Surrogate-model predictions

Compound  Space group  Case  Method  Remark  Result
4H-SiC  -  nearest-neighbor Cl(C)–S(C) pair  ML-estimated HSE06  shallow levels aren't counted  acceptor ionization energy (1-/0) 3.02 eV
alpha-Al2O3  -  nearest-neighbor Sn(Al)–K(i) pair  surrogate HSE06  shallow levels aren't counted  (0/2+) defect level above the top of the valence band 5.24 eV
zinc-blende Si0.5Ge0.5  -  nearest-neighbor K(Ge)–V(Si) pair, ordered alloy structure  surrogate HSE06  shallow levels aren't counted  acceptor ionization energy (1-/0) 0.44 eV
wurtzite AlN  P63mc  Fe on Al's site next to Re on Al's site  ML-estimated HSE06  shallow levels aren't counted  acceptor ionization energy (1-/0) 3.69 eV
monoclinic HfO2  P21/c  Se on O's site next to Y on Hf's site  ML-HSE06  shallow levels aren't counted  (5+/7+) defect level above the top of the valence band 0.53 eV
CuAu-type In0.5Ga0.5As  -  nearest-neighbor Ta(In)–Zr(Ga) pair, ordered alloy structure  ML-estimated HSE06  shallow levels aren't counted  (1+/2+) defect level above the top of the valence band 0.3 eV
hexagonal GaN  -  nearest-neighbor Fe(Ga)–Mn(Ga) pair  ML-HSE06  shallow levels aren't counted  (0/1+) defect level above the top of the valence band 0.92 eV
β-Ga2O3  -  nearest-neighbor Mo(Ga)–Mo(Ga) pair  surrogate HSE06  shallow levels aren't counted  (3+/4+) defect level above the top of the valence band 1.51 eV
anatase (TiO2)  -  nearest-neighbor Be(Ti)–C(O) pair  ML-predicted HSE06  shallow levels aren't counted  (2+/4+) defect level above the top of the valence band 2.71 eV